Rough figures, taken from calculations and perturbed at random

Calculations on C on the O sublattice adjacent to substitutional N on the O site in polar orthorhombic HfO2 with approximate HSE06 (remark: the host may rearrange around C_O(+4)) yield a binding energy (positive if they attract) (C_O(+4) + N_O(-1) → C_O–N_O(+3)) of 2.51 eV.